| Formula | Symmetry | System | Method | Remark | Result |
|---|---|---|---|---|---|
| amorphous SiO2/HfO2 with an oxide layer of 75% Zr and 25% Ba | - | - | ML-DFT (r2SCAN) | a learned potential made the glass; this method failed a lab check; the HfO2 is largely crystalline | ΔVt -0.53 V |
| monoclinic As2H6O2 | P21/c | - | ML-r2SCAN+rVV10 | - | mh* 2.2 m₀ |
| LaScO3/K0.5Na0.5NbO3 on AgTaO3(001) | - | - | an ML model of a dielectric-dependent hybrid+SOC | this method failed a lab check | valence band discontinuity ΔEv (positive if higher in LaScO3) 0.0 eV |
| tetragonal CoZnTe2 | P-4m2 | - | ML-r2SCAN+rVV10 | without LO-TO splitting | highest Γ-point phonon frequency 209 cm^-1 |
| Si0.625Ge0.375/Si0.84375Ge0.125Sn0.03125 on GaAs0.125P0.875(001) | - | - | ML-HSE06+SOC | this method failed a lab check | valence band discontinuity ΔEv (positive if higher in Si0.625Ge0.375) 0.1 eV |
| monoclinic Ca2TiB2Se7 | C2/c | - | ML-DFT (r2SCAN) | - | static dielectric constant 22 |
| tetragonal tin (Sn) | I41/amd | dilute Ba impurity | ML-DFT (r2SCAN) | - | solution energy relative to the elemental solute -1.2 eV |
| rhombohedral LiGe4Ga3Se8 | R-3m | - | ML-DFT (r2SCAN) | - | electrical resistivity at 300 K 93 μΩ cm |